# Surrogate-model predictions for possibly hypothetical materials (not first-principles results)

We ran ML-r2SCAN on monoclinic Rb₂ScPu₃O₁₂ [C2, no. 5] and found that its r2SCAN-calculated gap in the absence of spin-orbit effects is 0.95 eV.
When BaCrO2Br [Cmcm] is calculated with ML-r2SCAN, the r2SCAN-calculated gap in the absence of spin-orbit effects is 2.47 eV.
We ran ML-r2SCAN on orthorhombic Rb₂PbO₂ [Immm, no. 71] and found that its r2SCAN-calculated gap in the absence of spin-orbit effects is 2.18 eV.
We ran ML-r2SCAN on orthorhombic CdMgPbO₄ [Imma, no. 74] and found that its r2SCAN-calculated gap in the absence of spin-orbit effects is 1.17 eV.
We ran ML-r2SCAN on monoclinic Na₂In₂SeS₃ [C2, no. 5] and found that its r2SCAN-calculated gap in the absence of spin-orbit effects is 2.35 eV.
We ran ML-r2SCAN on triclinic Cd₂GeSbTe₃SeS [P1̄, no. 2] and found that its r2SCAN-calculated gap in the absence of spin-orbit effects is 0.67 eV.
When trigonal YSc₃C₂S₂ [P3m1, no. 156] is calculated with ML-r2SCAN, the r2SCAN-calculated gap in the absence of spin-orbit effects is 0.17 eV.
When RbTmO2 [R-3m] is calculated with ML-r2SCAN (remark: 4f levels left out), the r2SCAN-calculated gap in the absence of spin-orbit effects is 4.09 eV.
When monoclinic xenon(II) fluoride nitrate [P2₁/c, no. 14] is calculated with ML-r2SCAN, the r2SCAN-calculated gap in the absence of spin-orbit effects is 3.21 eV.
When tetragonal CdBiTe₂F [P4/nmm, no. 129] is calculated with ML-r2SCAN, the r2SCAN-calculated gap in the absence of spin-orbit effects is 0.54 eV.
When trigonal FeCaZnF₆ [P3̄1c, no. 163] is calculated with ML-r2SCAN, the r2SCAN-calculated gap in the absence of spin-orbit effects is 2.25 eV.
When monoclinic Ba₂CaIn₂As₄ [C2/m, no. 12] is calculated with ML-r2SCAN, the r2SCAN-calculated gap in the absence of spin-orbit effects is 0.47 eV.